Task: estimate the ML-DFT (r2SCAN) result for MgCdTe2 (R3m).
Answer: r2SCAN-BTE orientationally averaged lattice thermal conductivity at 300 K in the isotopically pure limit 6.4 W/m·K

Task: estimate the ML-hybrid DFT (HSE06) result for hexagonal B9 Cs1 H18 Ho1 (P6322) (remark: 4f levels left out).
Answer: estimated band gap 0.69 eV

Task: estimate the ML-r2SCAN+rVV10 result for fcc Cu (110)/hexagonal Pt2Ge (10-11) (remark: this method failed a lab check).
Answer: work of separation 3.25 J m⁻²

Task: estimate the ML-r2SCAN+D4 result for the (0001) surface of CoTe2 (R-3m).
Answer: vacuum work function 5.06 eV

Q: What does ML-HSE06 + SOC give for the Ga0.5625In0.4375As/In0.4375Al0.5625As0.875Sb0.125 interface, pseudomorphic on In0.5Al0.5As(001) (remark: this method failed a lab check)?
A: The barrier height for holes going from In0.4375Ga0.5625As to In0.4375Al0.5625As0.875Sb0.125 is 0.12 eV.

Task: estimate the ML-DFT (r2SCAN) result for amorphous NiSi (atomic ratio Ni:Si = 17:83) (remark: a learned potential made the glass).
Answer: density ρ 4.03 g/cc

Task: estimate the ML-r2SCAN+U result for trigonal Cl6 Fr1 Li1 U1 (P312).
Answer: electron effective mass m* 30 m_0

Q: What does ML-hybrid DFT (HSE06) give for tetragonal Cs2 In3 Li1 Te8 Zn2 (I-42m)?
A: The estimated band gap is 1.85 eV.